Estimated by a model fitted to DFT

ML-predicted r²SCAN+rVV10 run on hexagonal NbN(10-11) with a tetragonal MoO2(100) overlayer finished: work of separation = 3 J/m²
ML-predicted r²SCAN+rVV10 run on RbF(100) with a Ba2PCl(10-14) overlayer finished: work of separation = 0.4 J/m²
ML-predicted r²SCAN+rVV10 run on CaZrO3(001) with a V3B2(201) overlayer (remark: this method failed a lab check: work of separation) finished: work of separation = 2.6 J/m²
ML-predicted r²SCAN+rVV10 run on P63/mmc Mg(10-10) on Fd-3m ZrMo2(110) finished: work of separation = 2.6 J/m²
ML-predicted r²SCAN+rVV10 run on AlNbO4(001) with a K2PtS2(011) overlayer finished: work of separation = 0.8 J/m²
ML-predicted r²SCAN+rVV10 run on Ca2Al2O5(010) with a tetragonal HfO2(100) overlayer finished: work of separation = 2 J/m²
ML-predicted r²SCAN+rVV10 run on Pm-3n W(110) on Pm-3n V3Sb(110) finished: work of separation = 6.5 J/m²
ML-predicted r²SCAN+rVV10 run on ThNi2(0001) with a V2B3(010) overlayer finished: work of separation = 5.5 J/m²
ML-predicted r²SCAN+rVV10 run on ZrSi(010) with an Ag(111) overlayer finished: work of separation = 2.1 J/m²
ML-predicted r²SCAN+rVV10 run on Im-3m Cr(110) on P63/mmc Mg(0001) finished: work of separation = 2.6 J/m²
ML-predicted r²SCAN+rVV10 run on CaZn2As2(10-11) with a NbB(010) overlayer (remark: this method failed a lab check: work of separation) finished: work of separation = 2.1 J/m²
ML-predicted r²SCAN+rVV10 run on Ir(111) with a Bi2Ir2O7(100) overlayer finished: work of separation = 1.8 J/m²